Formula  Functional  Remark  Static dielectric constant ε0
amorphous Zr78Ba22 oxide  ML-r2SCAN  a learned potential made the glass  20.4
amorphous Si62N24C14 at 2.551 g/cm³  ML-r2SCAN  a learned potential made the glass  14.0
non-crystalline Sc–Ag–Ge–As (39 at.% Sc, 20 at.% Ag, 7 at.% Ge and 34 at.% As)  ML-r2SCAN  a learned potential made the glass  20.9
non-crystalline Ti–Sb–Se–S (46 at.% Ti, 8 at.% Sb, 14 at.% Se and 32 at.% S)  ML-r2SCAN  a learned potential made the glass  22.3
non-crystalline SiSrAlZrON (11.1 at.% Si, 10.7 at.% Sr, 10.7 at.% Al, 10.3 at.% Zr, 32 at.% O and 25.1 at.% N)  ML-r2SCAN  a learned potential made the glass  13.3
non-crystalline Ge–Sb–Te–Se (14 at.% Ge, 21 at.% Sb, 12 at.% Te and 53 at.% Se)  ML-r2SCAN  a learned potential made the glass  17.4
non-crystalline niobium barium titanium tantalum oxide (Ba/(Nb+Ba+Ti+Ta) = 0.27, Ti/(Nb+Ba+Ti+Ta) = 0.22, Ta/(Nb+Ba+Ti+Ta) = 0.21)  ML-r2SCAN  a learned potential made the glass  19.1
amorphous Si69Ba17Al14 oxynitride with 18% N  ML-r2SCAN  a learned potential made the glass  7.41
non-crystalline Al-La-O (cation ratio Al:La = 79:21)  ML-r2SCAN  a learned potential made the glass  12.1
non-crystalline tantalum niobium boron gallium oxide (Nb/(Ta+Nb+B+Ga) = 0.23, B/(Ta+Nb+B+Ga) = 0.18, Ga/(Ta+Nb+B+Ga) = 0.15)  ML-r2SCAN  a learned potential made the glass  14.6
amorphous Zn77Ga15Sn8 oxide  ML-r2SCAN  a learned potential made the glass  12.8
non-crystalline HfAlON (21 at.% Hf, 17.2 at.% Al, 49.4 at.% O and 12.3 at.% N)  ML-r2SCAN  a learned potential made the glass  16.1
amorphous In47K37As8Hf8 oxide  ML-r2SCAN  a learned potential made the glass  12.3
non-crystalline Si0.368C0.295N0.337:H (5 at.% H, ρ = 2.686 g/cm³)  ML-r2SCAN  a learned potential made the glass  9.4
amorphous Si64Ni23P13 oxide  ML-r2SCAN  a learned potential made the glass  4.73
non-crystalline In-Sn-Zn-O (cation ratio In:Sn:Zn = 73:14:13)  ML-r2SCAN  a learned potential made the glass  15.8
amorphous Nb37W33Hf30 oxide  ML-r2SCAN  a learned potential made the glass  13.9
amorphous Zr68Si22Sr10 oxide  ML-r2SCAN  a learned potential made the glass  16.8
amorphous Zn79Ge11In10 oxide  ML-r2SCAN  a learned potential made the glass  12.4
non-crystalline gallium silicon phosphorus oxide (Si/(Ga+Si+P) = 0.16, P/(Ga+Si+P) = 0.14)  ML-r2SCAN  a learned potential made the glass  8.2
non-crystalline aluminum lanthanum strontium oxide (La/(Al+La+Sr) = 0.31, Sr/(Al+La+Sr) = 0.24)  ML-r2SCAN  a learned potential made the glass  14.7
non-crystalline indium tin tungsten oxide (Sn/(In+Sn+W) = 0.23, W/(In+Sn+W) = 0.06)  ML-r2SCAN  a learned potential made the glass  16.5
non-crystalline aluminum silicon boron germanium oxide (Si/(Al+Si+B+Ge) = 0.23, B/(Al+Si+B+Ge) = 0.19, Ge/(Al+Si+B+Ge) = 0.18)  ML-r2SCAN  a learned potential made the glass  5.74
amorphous Ta92Al8 oxide  ML-r2SCAN  a learned potential made the glass  17.4
non-crystalline HfZrON (23.1 at.% Hf, 15.4 at.% Zr, 30.8 at.% O and 30.8 at.% N)  ML-r2SCAN  a learned potential made the glass  27.1
non-crystalline SiMgON (31.4 at.% Si, 11 at.% Mg, 25.4 at.% O and 32.3 at.% N)  ML-r2SCAN  a learned potential made the glass  8.3
non-crystalline zinc tin aluminum oxide (Sn/(Zn+Sn+Al) = 0.41, Al/(Zn+Sn+Al) = 0.09)  ML-r2SCAN  a learned potential made the glass  14.0
non-crystalline Zn-In-Ga-O (cation ratio Zn:In:Ga = 60:30:10)  ML-r2SCAN  a learned potential made the glass  13.7
non-crystalline zirconium lutetium oxide (Lu/(Zr+Lu) = 0.24)  ML-r2SCAN  a learned potential made the glass  21.7
amorphous Nb52La48 oxide  ML-r2SCAN  a learned potential made the glass  22.7
non-crystalline hafnium tantalum aluminum oxide (Ta/(Hf+Ta+Al) = 0.29, Al/(Hf+Ta+Al) = 0.23)  ML-r2SCAN  a learned potential made the glass  16.5
non-crystalline zinc tungsten tin oxide (W/(Zn+W+Sn) = 0.15, Sn/(Zn+W+Sn) = 0.04)  ML-r2SCAN  a learned potential made the glass  14.4